Surrogate-model predictions

| crystal | theory | remark | work per unit area to separate the interface into two free surfaces [J/m2] |
|---|---|---|---|
| SiO2(001) [P4_32_12] on a La3TaO7(100) [Cmcm] substrate | surrogate r2SCAN+rVV10 | - | 2.47 |
| NbGa3(101) [I4/mmm] on an Ag(111) [Fm-3m] substrate | surrogate r2SCAN+rVV10 | - | 2.35 |
| CuInSe2(110) [I-42d] on a ZnSnP2(110) [I-42d] substrate | surrogate r2SCAN+rVV10 | - | 1.5 |
| Ni2Si(100) [Pnma] on a GeO2(100) [P4_2/mnm] substrate | surrogate r2SCAN+rVV10 | this method failed a lab check: work of separation | 1.06 |
| W(110) [Im-3m] on a Pd16S7(110) [I-43m] substrate | surrogate r2SCAN+rVV10 | - | 4.25 |
| SrAg5(0001) [P6/mmm] on a KI(110) [Fm-3m] substrate | surrogate r2SCAN+rVV10 | this method failed a lab check: work of separation | 0.41 |
| Ca3PN(100) [Pm-3m] on a PbBr2(100) [Pnma] substrate | surrogate r2SCAN+rVV10 | - | 1.55 |
| CoAl(100) [Pm-3m] on an Al(111) [Fm-3m] substrate | surrogate r2SCAN+rVV10 | - | 5.73 |
| Cmcm TiSi2(010) on R-3m NaLuS2(10-14) | surrogate r2SCAN+rVV10 | this method failed a lab check: work of separation | 1.1 |
| YSi2(10-11) [P6/mmm] on a LaBr3(10-10) [P6_3/m] substrate | surrogate r2SCAN+rVV10 | this method failed a lab check: work of separation | 0.34 |
| Ni3Se2(10-11) [R32] on a BaSnO3(100) [Pm-3m] substrate | surrogate r2SCAN+rVV10 | this method failed a lab check: work of separation | 1.11 |
| Ca3SnO(100) [Pm-3m] on a MgTe2(100) [Pa-3] substrate | surrogate r2SCAN+rVV10 | - | 1.26 |